# Neural-network predictions for real and hypothetical materials (not calculations)

a-Sr0.46Si0.38B0.16O1.46 by ML-r2SCAN+rVV10 (remark: a learned potential made the glass) → Young's modulus 57 GPa
AlAs(110) covered by PtSn2 by ML-r2SCAN with HSE06 band edges (remark: this method failed a lab check) → n-type barrier height 1.01 eV
a-LaSiTaOxNy (La:Si:Ta = 50:47:3, O:N = 77:23) by an ML model of a learned potential → ρ_mass 4.98 g/cm³
AgVN2 (I-42d, No. 122), (101) surface plane by ML-r2SCAN → ionisation energy 5.28 eV
Re4Ge7 (P-4c2, No. 116) by ML-r2SCAN → isotropic average of the lattice thermal conductivity tensor at 300 K without isotopic disorder (phonon Boltzmann equation, r2SCAN meta-GGA) 3.4 W m⁻¹ K⁻¹
Cd(10-10)/single-layer WS2 by ML-r2SCAN+rVV10 with HSE06 band edges (remark: this method failed a lab check) → n-type barrier height 0.49 eV
NaHfReN4 (R-3m, No. 166), (10-11) surface plane by ML-r2SCAN → ionisation energy 4.87 eV
BiCo2O4F (P32, No. 145) by ML-r2SCAN → shear modulus 41.0 GPa
a-TaSrBOxNy (Ta:Sr:B = 43:33:24, O:N = 70:30) by ML-r2SCAN with HSE06's shift (remark: a learned potential made the glass; this method failed a lab check) → predicted Tauc band gap 3.84 eV
TiMoGaC (P-3m1, No. 164) by ML-HSE06 → predicted band-gap energy 0.00 eV
amorphous Hf54Al34Si12 oxide by ML-r2SCAN with HSE06's shift (remark: a learned potential made the glass; this method failed a lab check) → predicted Tauc band gap 5.77 eV
P42/mnm MgF2(110) on I4/mmm Cs2HgO2(101) by ML-r2SCAN+rVV10 with HSE06 band edges → valence-band edge of MgF2 above that of Cs2HgO2 -6.62 eV
a-SiTaOxNy (Si:Ta = 79:21, O:N = 75:25) by ML-r2SCAN (remark: a learned potential made the glass) → energy of formation (E_form) -2.35 eV per atom
Nd2Tb4O8(O2) (C2/m, No. 12) by ML-HSE06 → high-frequency dielectric constant ε∞ 3.80
Co(0001) on AlF3(01−12) (rhombohedral trifluoride structure) by ML-r2SCAN+rVV10 with HSE06 band edges → n-type barrier height 2.34 eV
a-B0.68Na0.25Al0.07O1.25 by ML-r2SCAN with HSE06's shift (remark: a learned potential made the glass; this method failed a lab check) → predicted Tauc band gap 6.96 eV
ScAgSe2 (P2/c) by ML-HSE06 → predicted band-gap energy 1.61 eV
AlFeS3 (Cmc21) by ML-HSE06 → predicted band-gap energy 1.58 eV
Ca2TiO4 (P21/c) by ML-r2SCAN → high-frequency dielectric constant ε∞ (r2SCAN) 3.51
ZnO(0001) covered by ZrMo2 by ML-r2SCAN → specific interfacial energy -4.18 J m⁻²
Sn0.03125Ge0.96875–Sn0.03125Si0.96875 heterointerface, strained to GaAs (001) by ML-HSE06+SOC (remark: this method failed a lab check) → conduction-band edge of Si0.96875Sn0.03125 above that of Ge0.96875Sn0.03125 -0.60 eV
Zn(0001)/SnO(001) interface by ML-r2SCAN+rVV10 (remark: this method failed a lab check) → ideal work of separation (W_sep) 0.51 J m⁻²
RbPt2Te3 (R-3m, No. 166), missing rubidium atom by ML-r2SCAN with HSE06 band edges (remark: further charges may be stable) → acceptor ionization energy (0/-) 0.07 eV
GaAlAsP (R3m, No. 160), chromium-for-aluminum substitution by an ML model of the study of a defect (r2SCAN, against HSE06's band edges) (remark: further charges may be stable) → defect formation energy at mid-gap under the most favorable growth conditions 1.46 eV